According to ML-r²SCAN+rVV10, YZr2Te4 in C2/m has an ωp,max of 2.55 eV. At the ML-r2SCAN meta-GGA level, Sr2Ag6ZnGe in C2/m shows an ωp,max of 4.07 eV. At the ML-r2SCAN meta-GGA level, Sr5Zn24Ge16Pt20 in I4/mmm shows an ωp,max of 4.22 eV. At the ML-r2SCAN meta-GGA level, Sr7SnGe2N2 in Cmmm shows an ωp,max of 2.03 eV.